# Learned estimates of DFT results for known or invented materials (not calculations)

| Formula | Symmetry | Theory | Hole effective mass [m₀] |
|---|---|---|---|
| Ba4Ca2Lu3InO12 | Cc | ML-r2SCAN meta-GGA | 3.2 |
| Ag2KZnCl5 | I4/mcm | ML-r2SCAN+rVV10 | 1.4 |
| ZnCdMg$_{2}$Te$_{4}$ | I$\bar{4}$ | ML-r2SCAN meta-GGA | 0.8 |
| Sc$_{2}$PuLi$_{2}$Se$_{6}$ | C2/m | ML-r2SCAN meta-GGA | 1.0 |